Note: every value here is a machine-learned estimate of the named method's result; none was calculated or measured. Some random noise has been added.

For a system consisting of Al on Sr's site next to Cl on O's site in tetragonal SrTiO3 (I4/mcm), the ML-estimated HSE06 hybrid DFT binding energy for neutral pair from neutral constituents (> 0 is attractive) is 1.4 eV.
Our ML-estimated r2SCAN meta-GGA estimate of the film-substrate work of separation (including relaxation, with the impurity remaining on the surface where it is more stable) for Ni (111) on Ti-terminated Ti3AlC2 (0001) with S impurities at 1.4e15 cm⁻² trapped beneath the film (remark: not checked against measurements) is 2.7 J m-2.
Next is one Mn atom in an interstitial position placed at the TaB2 (AlB2 type)-on-SiGe (110) interface (remark: an idealized interface), where ML-estimated r2SCAN meta-GGA puts the bulk-to-interface segregation energy at -2.1 eV.
With exchange and correlation described by ML-estimated r²SCAN+rVV10, the interfacial work of separation (both surfaces relaxed, impurity retained by the one that binds it more strongly) for Ag (001) on SnO2 (101) with Ti at 11.7 atoms per nm² trapped beneath the film (remark: this method failed a lab check: a work of adhesion's change between two substrates) is 2.06 J m-2.
For the vacancy-centred Zn3NV cluster in silicon-I (remark: all defects neutral), the total binding energy expected from ML-estimated HSE06 hybrid DFT is 7.2 eV.
ML-estimated r²SCAN+rVV10 predicts the film-substrate work of separation (including relaxation, with the impurity remaining on the surface where it is more stable) for Au (001) on SnO2 (100) with a sheet density of 2.2e14 Zr atoms per cm² trapped beneath the film (remark: this method failed a lab check: a work of adhesion's change between two substrates) to be 0.38 J m-2.
The ML-estimated r2SCAN meta-GGA prediction for the work of separation after relaxation of Y2Si2O7 (110) coated with Pt3Sn (111), with 0.83 ML of Cl at the boundary (remark: not checked against measurements) is 0.1 J m-2.
